Values estimated by a neural network for known or invented materials (not calculations):

Task: estimate the ML-r²SCAN+rVV10 with HSE06 band edges result for P63/mmc K3As(0001) on R-3 ZnSnF6(01-12).
Answer: valence-band edge of K3As above that of ZnSnF6 5.85 eV

Task: estimate the ML-DFT-HSE06 result for Li on As's site in LiCaAs (space group F-43m) (remark: further charges may be stable).
Answer: (-/0) charge transition level above the VBM 1.72 eV

Q: What does ML-DFT-r2SCAN give for the (01-11) surface of Si3TeS2 (space group P3m1)?
A: The electron work function is 4.47 eV.

Task: estimate the ML-r²SCAN+rVV10 result for Ca2MgGeS4 (space group P3m1).
Answer: shear modulus G 33.9 GPa

Task: estimate the ML-DD-RSH-CAM result for a C_O center in Bi1 O6 Sc1 Sr2 (space group P21/c, no. 14) (remark: further charges may be stable).
Answer: (-/0) charge transition level above the VBM 3.88 eV

Task: estimate the ML-r²SCAN+rVV10 result for the cubic ZnGa2O4(100)/orthorhombic PdP2O6(210) interface (remark: this method failed a lab check).
Answer: W_sep 2.15 J/m2

Task: estimate the ML-DFT-r2SCAN result for C1 Nb6 (space group P4/mmm, no. 123).
Answer: predicted band gap 0.00 eV

Q: What does ML-DFT-r2SCAN give for La6 Mg9 Pd2 Zn3 (space group I4, no. 79)?
A: The ΔE_f is -0.31 eV per atom.

Q: What does ML-HSE06 + SOC give for In0.375Ga0.625As0.4375Sb0.5625/In0.0625Al0.25Ga0.6875Sb on InP(001) (remark: this method failed a lab check)?
A: The valence-band edge of In0.375Ga0.625As0.4375Sb0.5625 above that of In0.0625Al0.25Ga0.6875Sb is -0.18 eV.

Q: What does ML-r²SCAN+rVV10 with HSE06 band edges give for monolayer MoSe2 on Cu(111) (remark: this method failed a lab check)?
A: The electron barrier height is 0.60 eV.

Q: What does ML-r²SCAN+rVV10 with HSE06 band edges give for W(110) deposited on BaO-terminated BaZrO3(001)?
A: The electron barrier height is 0.88 eV.

Task: estimate the ML-HSE06 + SOC result for the In0.6875Al0.1875Ga0.125As–In0.1875Al0.8125P0.25Sb0.75 heterointerface, strained to GaSb (001) (remark: this method failed a lab check).
Answer: valence-band edge of In0.6875Al0.1875Ga0.125As above that of In0.1875Al0.8125P0.25Sb0.75 -0.14 eV

Q: What does ML-DFT-HSE06 give for dysprosium substituting for silver in Ag2MgSiSe4 (space group No. 82) (remark: further charges may be stable; 4f levels left out)?
A: The (-/0) charge transition level above the VBM is 2.37 eV.

Q: What does ML-DFT-r2SCAN give for SrMoW4 (space group F-43m)?
A: The predicted band gap is 0.00 eV.

Task: estimate the ML model of a learned potential result for amorphous Al2O3-MgO-SiO2 (31.6 mol% Al2O3 and 28.9 mol% SiO2, balance MgO).
Answer: mass density (ρ) 2.73 g/cm^3

Q: What does ML-DFT-r2SCAN give for a neutral V_Ag center in Ag2 Lu1 Y1 (space group Fm-3m, no. 225) (Ag-rich)?
A: The E_form is 1.30 eV.

Q: What does ML-r²SCAN with HSE06's shift give for amorphous Si60Bi35Ca5 oxynitride with 50% N (remark: a learned potential made the glass; this method failed a lab check)?
A: The predicted Tauc bandgap E_g is 3.28 eV.

Q: What does ML-DFT-r2SCAN give for crystalline Ru3Tl/a-HfO2, with 7 O/nm² at the interface (remark: a learned potential made the glass; this method failed a lab check)?
A: The Φ_m,eff is 5.40 eV.

Q: What does ML-r²SCAN+U give for Cr3H3SiCO6 (space group R3, no. 146) (remark: without LO-TO splitting)?
A: The highest phonon wavenumber at q = 0 (without LO–TO splitting) is 2986 cm⁻¹.

Task: estimate the ML-r²SCAN+rVV10 with HSE06 band edges result for monolayer BiOI on Rh(100) (remark: this method failed a lab check).
Answer: electron barrier height -0.39 eV

Task: estimate the ML-r²SCAN+rVV10 with HSE06 band edges result for a Mg_In center in Al1 In7 P8 (space group F-43m, no. 216) (remark: further charges may be stable).
Answer: (-/0) charge transition level above the VBM 0.05 eV

Task: estimate the ML-r²SCAN with HSE06 band edges result for a Ge_Hg center in Ag1 Hg3 In1 S5 (space group P1, no. 1) (remark: further charges may be stable).
Answer: (-/0) charge transition level above the VBM 1.17 eV

Task: estimate the ML-HSE06, on the structure from r²SCAN+U result for Cr3 F44 Mn9 Na15 (space group P21/c, no. 14).
Answer: high-frequency relative permittivity 2.06

Q: What does ML-DFT-r2SCAN give for amorphous Si0.48Al0.35La0.17OxNy (N/(N+O) = 0.08) (remark: a learned potential made the glass)?
A: The formation energy is -2.97 eV per atom.

Task: estimate the ML-DFT-r2SCAN result for an AuIn2/GaP(100) Schottky contact.
Answer: interface energy per unit area 0.90 J/m2

Task: estimate the ML-r²SCAN+rVV10 result for P21/c XeF4(10-2) on F-43m YPtSb(110) (remark: this method failed a lab check).
Answer: W_sep 3.99 J/m2

Task: estimate the ML-DFT-HSE06 result for C12H24Cl2CuMn2In4O8 (space group P-1, no. 2).
Answer: predicted band gap 3.33 eV

Task: estimate the ML-DFT-r2SCAN result for Cu1 Ru6 V1 (space group P4/mmm, no. 123).
Answer: ΔE_f 0.06 eV per atom

Q: What does ML-DFT-r2SCAN give for the (221) surface of CdW2Mo (space group C2/m)?
A: The electron work function is 4.51 eV.

Q: What does ML-DFT-r2SCAN give for Be2 C3 Ge2 (space group I-4m2, no. 119)?
A: The ε_∞ (r2SCAN) is 7.62.

Q: What does ML-r²SCAN with HSE06 band edges give for a Zr_La center in Ba1 La2 S5 Zn1 (space group I4/mcm, no. 140) (remark: further charges may be stable)?
A: The (0/+) charge transition level above the VBM is 1.83 eV.

Task: estimate the ML-r²SCAN+rVV10 result for the orthorhombic TaVO5(010)/rhombohedral Ge4As2Te7(0001) interface (remark: this method failed a lab check).
Answer: W_sep 0.20 J/m2